Formula & Space group & Functional & Elastic constant C$_{44}$ [GPa] \\
\hline
Mn$_{2}$BiNbO$_{8}$ & Cmmm, no. 65 & ML-r2SCAN+U & 85.4 \\
Mg$_{2}$Cu$_{4}$SiSn & Cmmm, no. 65 & ML-r2SCAN & 45.4 \\
CeNi$_{3}$In$_{6}$ & Pmmn, no. 59 & ML-r2SCAN & 44.2 \\
Li3SI & R3 & ML-r2SCAN & 12.8 \\
Na$_{2}$Sr$_{5}$Si$_{4}$O$_{14}$ & P$\bar{1}$, no. 2 & ML-r2SCAN & 42.6 \\
MgV2S6 & C2/m & ML-r2SCAN+rVV10 & 25.7 \\
FePdZn$_{2}$ & P4/mmm, no. 123 & ML-r2SCAN & 83.1 \\
Sr3Al2Te6 & Pmm2 & ML-r2SCAN+rVV10 & 11.4 \\
Nd3Mn4Y4 & Immm & ML-r2SCAN & 26.0 \\
MnPdO$_{4}$ & P3$_{2}$21, no. 154 & ML-r2SCAN & 106.9 \\
Eu2Sr(SO4)2(OH)4 & Pmmm & ML-r2SCAN & 29.2 \\
C$_{6}$H$_{10}$N$_{3}$O$_{6}$AsCa & P$\bar{1}$, no. 2 & ML-r2SCAN+rVV10 & 11.6 \\